FeNi on AlSb(001) by ML-r2SCAN with HSE06 band edges (remark: this method failed a lab check) → electron barrier 1.00 eV
film of TiCu2Al on Ga2AsP(110) by ML-r2SCAN with HSE06 band edges (remark: this method failed a lab check) → electron barrier 0.88 eV
film of dicobalt silicide on aluminum nitride (0001) by ML-r2SCAN with HSE06 band edges (remark: this method failed a lab check) → electron barrier 2.54 eV
film of CaSn3 on β-Ga2O3(100) by ML-r2SCAN with HSE06 band edges (remark: this method failed a lab check) → electron barrier 0.31 eV
film of YGa6 on 3C-SiC(110) by ML-r2SCAN with HSE06 band edges (remark: this method failed a lab check) → electron barrier 0.71 eV
Hf2Si on InAs(001) by ML-r2SCAN with HSE06 band edges (remark: this method failed a lab check) → electron barrier -0.37 eV
film of scandium on zinc oxide (10-10) by ML-r2SCAN with HSE06 band edges (remark: this method failed a lab check) → electron barrier -0.13 eV
AuGa2 on GaN(10-10) by ML-r2SCAN with HSE06 band edges (remark: this method failed a lab check) → electron barrier 1.01 eV
film of Y3Ge5 on zinc telluride (001) by ML-r2SCAN with HSE06 band edges (remark: this method failed a lab check) → electron barrier 0.88 eV
TiPdGe on GaN(10-10) by ML-r2SCAN with HSE06 band edges (remark: this method failed a lab check) → electron barrier 0.69 eV
film of molybdenum disilicide on diamond(111) by ML-r2SCAN with HSE06 band edges (remark: this method failed a lab check) → electron barrier 4.40 eV
film of Ta2Co on silicon(100), with segregated Pd by ML-r2SCAN with HSE06 band edges (remark: this method failed a lab check) → electron barrier 0.60 eV